Note: every value here is a machine-learned estimate of the named method's result; none was calculated or measured. Some random noise has been added.

Density functional theory with ML-HSE06 puts the defect binding energy (pair and separate parts all uncharged, positive means bound) for one Sr atom in place of a host Zn atom and the P-on-S substitution on neighbouring sites in zinc-blende ZnS at 0.3 eV.
In the ML-HSE06 description of the first-neighbour pair formed by the In vacancy and Pt at a site normally held by In in bixbyite In2O3, the binding energy (separated minus paired, all defects neutral) is 0.6 eV.
The table lists the ML-HSE06 neutral-state binding energy for the Hf_i defect paired with C substituting for Si at nearest-neighbour distance in Si2N2O as 3.6 eV.
We report the ML-HSE06 defect binding energy (pair and separate parts all uncharged, positive means bound) for interstitial Mo as a nearest neighbour of the C_Si substitutional defect in Si2N2O as 4.0 eV.
The ML-HSE06 binding energy for a single Pd interstitial and S substituting for N in adjacent positions in the β-Si3N4 lattice (remark: all defects neutral) is 1.1 eV.
We report the ML-HSE06 pair binding energy (neutral charge states, negative if unbound) for the Ge-on-La substitution directly beside As at a site normally held by O in hexagonal La2O3 as about 4.07 eV.
Evaluating the pairing energy (isolated neutral defects minus neutral pair, positive if bound) for a single Cl adatom with Ca at a site normally held by Mo as its nearest neighbour in monolayer MoSe2 with ML-HSE06 gives 0.99 eV.
